ML estimates for materials that may not exist (not calculations).

Al$_4$MgTe$_7$ [P2$_1$, #4], (001) slab by ML-r²SCAN => ionization potential 5.64 eV
NiCsPSe$_4$ [P4$_3$2$_1$2, #96] by ML-r2SCAN+rVV10 => hole mass 4.2 m_0
RhW$_4$Ta$_5$ [P4/mmm, #123] by ML-r²SCAN => ħω_p 4.95 eV
CaZn2Ti2O7 [I4/mmm] by ML-r²SCAN => hole mass 1.43 m_0
SrZr(VO4)2 [P-3m1] by ML-r²SCAN => formation energy -3.05 eV atom⁻¹
crystalline Re$_3$Cr/a-ZrO$_2$ by ML-r²SCAN (remark: a learned potential made the glass) => unrelaxed W$_{sep}$ 2.68 J m-2
Dy2ZnS4 [Pnma], Pd on Zn's site by ML-HSE06 (remark: further charges may be stable; 4f levels left out) => donor level (0/+) above E$_v$ 0.55 eV
CdCs$_4$O$_3$ [R$\bar{3}$m, #166], v$_{\mathrm{O}}^{×}$ defect, in the oxygen-rich limit by ML-r²SCAN => ΔE$_f$ 3.00 eV
Li2CdSrTe4 [I-42m], Li migration by the interstitial mechanism, charge: 1, path: the easiest by ML-r2SCAN+rVV10 on a learned potential's paths => diffusion barrier 0.20 eV
Zn$_2$Mg$_5$La [Immm, #71] by ML-r²SCAN => shear modulus of elasticity 26.5 GPa
ZrCeF$_7$ [P2$_1$, #4] by ML-r2SCAN+rVV10 => estimated bandgap energy 1.11 eV
Os$_{10}$Ni$_2$Zn$_3$Ta$_5$ [P2, #3] by ML-r²SCAN => ħω_p 2.75 eV